Neural-network predictions for known or invented materials (not calculations).

Q: What does ML-RPBE give for Ir2La31Ca6Sr2(11-20) [R3]?
A: The adsorption energy of N by RPBE is -2.39 eV.

Q: What does ML-HSE06 give for ZnNb6Li2Sr7O24 [C2/m]?
A: The predicted band gap is 3.99 eV.

Task: estimate the ML-r2SCAN result for TaSiN3 [Pca21].
Answer: predicted band gap 1.73 eV

Q: What does ML-r²SCAN with HSE06 band edges give for Si(001) covered by IrSn, with Li segregated at the interface (remark: this method failed a lab check)?
A: The electron barrier is 0.60 eV.